Learned estimates of DFT results for materials that may not exist (not first-principles results):

At the ML-r2SCAN+rVV10 with HSE06 band edges level, Fm-3m TaN(100) on Fm-3m SrO(100) (remark: this method failed a lab check) shows an n-type SBH of 0.82 eV. According to ML-r2SCAN+rVV10, the (001) surface of monoclinic PtSI2 [P21/m] has an ionisation energy of 5.75 eV. At the ML-r2SCAN+rVV10 level, ML ZrNCl on a VSe2 electrode shows a work of adhesion W_adh for rigid separation of 0.24 J m-2. According to ML-r2SCAN+U, monoclinic SrLaMnSbO6 [Pc] has a formation energy per atom of -2.74 eV atom⁻¹. According to an ML model of a learned potential, amorphous Si61Al30Y9 oxynitride with 40% N has a mass per unit volume of 3.04 g/cm³. At the ML-r2SCAN meta-GGA level, monoclinic Cs2Zn2ZrSe4S [C2/m] shows an optical dielectric constant of 6.13. According to ML-r2SCAN meta-GGA, a-Sb29Se64Te7 (remark: a learned potential made the glass) has a static relative permittivity εr of 26.2. At the ML-rev-vdW-DF2 level, Ba4AsSe3 [Pm-3m] shows a formation energy per atom of -1.82 eV atom⁻¹. At the ML-r2SCAN meta-GGA level, a film of Zr6FeAl2 on Si(110), with Ga segregated at the interface shows an interface energy per unit area of -0.16 J m-2. According to ML-r2SCAN meta-GGA, cubic PdP2 [Pa-3] has an estimated band-gap energy of 0.00 eV. According to ML-r2SCAN meta-GGA, the neutral zinc vacancy in tetragonal Zn2GeSiP4 [I-4] (zinc chemical potential at its upper limit) has a formation energy of 3.39 eV. At the ML-r2SCAN meta-GGA level, a neutral Ti vacancy in ZrTi7Fe8 [Fm-3m] (Ti-rich) shows a formation energy of 2.89 eV. According to ML-r2SCAN+rVV10 with HSE06 band edges, zabuyelite-structured Li2CO3(001) with a Tl(0001) overlayer has an n-type SBH of 3.04 eV. At the ML-r2SCAN+rVV10 with HSE06 band edges level, orthorhombic SiSe2(010) with a calcium ferrite-type SrIn2O4(001) overlayer shows a hole barrier from SrIn2O4 into SiSe2 of -0.33 eV. At the ML-r2SCAN+rVV10 level, a-Si69B7N24 (ρ = 2.525 g/cm³) (remark: a learned potential made the glass) shows a Young modulus of 147 GPa. According to ML-r2SCAN meta-GGA, orthorhombic Y2Al3B3N8 [Pmn21] has a static dielectric constant of 12.0. According to ML-r2SCAN meta-GGA, the (041) surface of BaCo5Si3 [Cmcm] has a surface energy σ of 1.52 J m-2. At the ML-r2SCAN+U and HSE06 level, hexagonal MnCrO2 [P63/mmc] shows a static dielectric constant of 13.2. At the ML-HSE06 hybrid DFT level, monoclinic C14H9BrOS [P21] shows an estimated band-gap energy of 3.36 eV. At the ML-r2SCAN+rVV10 level, a-In27Ge34Se39 (remark: a learned potential made the glass) shows a formation energy of -0.24 eV atom⁻¹. According to ML-r2SCAN+rVV10 with HSE06 band edges, R-3c TeO3(01-12) on R-3c AlF3(11-20), fit 2 has a hole barrier from TeO3 into AlF3 of 2.29 eV. At the ML-r2SCAN+rVV10 level, K2OsBr5F [Imm2] shows a CBM effective mass of 11.0 m0. According to ML-r2SCAN+rVV10, Fe2P-structured Pd2Si(0001) with an Ir(001) overlayer (remark: this method failed a lab check) has a work of separation W_sep of 4.06 J m-2. At the ML-r2SCAN with HSE06's shift level, amorphous Al41Bi27Hf26Ti6 oxide (remark: a learned potential made the glass; this method failed a lab check) shows an estimated optical gap E_opt from Tauc extrapolation of 3.96 eV.